Rough figures, taken from calculations and perturbed at random

1. 4H-SiC, P replacing a C atom paired with the C vacancy: approximate HSE06 binding energy (positive if they attract) (P_C(+1) + v_C(+2) → P_C–v_C(+3)) -0.67 eV
2. α-Al2O3, N on O's site next to Si on Al's site: approximate HSE06 fixed-charge binding energy (q = +1) 0.03 eV
3. zinc-blende GaAs, Te-on-As substitution immediately neighbouring Cu occupying one Ga site: approximate HSE06 energy released by the reaction Cu_Ga(-2) + Te_As(+1) → Cu_Ga–Te_As(-1) 1.03 eV
4. wurtzite GaN, Sn at a site normally held by Ga and one Mn atom in place of a host Ga atom side by side: approximate HSE06 fixed-charge binding energy for Mn_Ga(-1) + Sn_Ga(+1) → Mn_Ga–Sn_Ga(0) 0.31 eV
5. polar orthorhombic HfO2, complex of C in place of one O atom and La replacing a Hf atom: approximate HSE06 energy lowering upon pairing, C_O(-2) + La_Hf(-1) → C_O–La_Hf(-3) -0.77 eV
6. HfZrO4 (Pc), N_O-Y_Hf pair, an ordered alloy: approximate HSE06 (remark: N_O–Y_Hf(+1) is lower with its parts further apart) complex binding energy for total charge +1 0.17 eV
7. bixbyite In2O3, Hf on the In sublattice directly beside one F atom in an interstitial position: approximate HSE06 (remark: Hf_In–F_i can rearrange into a lower defect; F_i(+1) can rearrange into a lower defect; F_i can rearrange into a lower defect) complex binding energy with E_F at the host's own trapped hole's level 0.29 eV
8. Ge-I, vacant Ge site with Sb substituting for Ge as its nearest neighbour: approximate HSE06 binding energy of the complex formed via Sb_Ge(+1) + v_Ge(-1) → Sb_Ge–v_Ge(0) 1.43 eV